ML-r2SCAN predicts that the (103) surface plane of Ni₂UGe₂ (#139) has an electron work function of 4.07 eV.
ML-r²SCAN+rVV10 predicts that the (113) surface plane of In₂AsIr₂S₃ (#99) has an electron work function of 4.79 eV.
ML-r²SCAN with HSE06's shift predicts that amorphous Ge16Ag79S5 (remark: a learned potential made the glass; this method failed a lab check) has an estimated E_g (Tauc) of 1.74 eV.
ML-r2SCAN predicts that the (101̄1) surface plane of Ru₅CoSr₆O₂₀ (#147) has a surface energy per unit area of 1.00 J/m².
ML-r²SCAN with HSE06 band edges gives uranium incorporated on the strontium sublattice (U_{Sr}) in SrZn₂As₂O₈ (#14) (under the most favorable growth conditions for the defect) (remark: further charges may be stable) a formation energy with the Fermi level at midgap of 1.73 eV.
ML-r²SCAN+D3 predicts that amorphous Ge₃₃Se₆₇ (remark: a learned potential made the glass) has an energy of formation per atom of -0.17 eV atom⁻¹.
ML-r²SCAN+rVV10 with HSE06 band edges gives Fm3̄m LiCl(100) on a P1̄ CaGe₂O₅(100) substrate a valence band offset E_v(LiCl) − E_v(CaGe₂O₅) of 0.48 eV.
ML-r²SCAN+rVV10, averaged at 300 K gives HfGeO4 (I41/amd) a direction-averaged hole mass of 2.71 mₑ.
ML-HSE06 predicts that the (102) surface plane of Ho₂CaS₄ (#62) (from the bulk band edges) (remark: 4f levels left out) has an ionization potential (IP) of 6.35 eV.
ML-r2SCAN gives Sr7ErZn7Ga7Au2 (P21/m) a plasma frequency of 2.74 eV.
ML-r2SCAN predicts that Hg₂BeRb₄K₂H₁₂ (#63) has a low-frequency dielectric constant of 7.8.
ML-r2SCAN predicts that the (100) surface plane of LiCs₂AsO₃ (#11) has a surface energy per unit area of 0.14 J/m².
ML-r2SCAN predicts that the (001) surface of NaNbTe2 (P21/m) has an electron work function of 1.89 eV.
ML-PBEsol gives InZn₄Ag₈ (#164) a G-modulus of 25.0 GPa.
ML-r²SCAN with HSE06's shift gives amorphous 37.1B₂O₃·48.5HfO₂·14.4P₂O₅ (remark: a learned potential made the glass; this method failed a lab check) an estimated E_g (Tauc) of 6.36 eV.
ML-r²SCAN+rVV10 gives Tl(0001) on top of Re-terminated ReB₂(0001) (rhenium diboride type) (remark: this method failed a lab check) a separation work of 2.05 J/m².